## Ag4AlCu3 [#139], neutral Cu vacancy (VCu), Cu-rich limit
ML-r²SCAN results
defect formation enthalpy ΔHf: 0.53 eV

## Sr2Sn2PN3 [Pna21]
ML-DD-r2SCANH with spin-orbit coupling results
predicted electronic band gap: 2.45 eV

## Cu2Ni3W10O25 [C2/c]
ML-r2SCAN+U and HSE06 results
ε∞: 6.97

## AgBHg2S4 [#121]
ML-r²SCAN results
predicted electronic band gap: 0.68 eV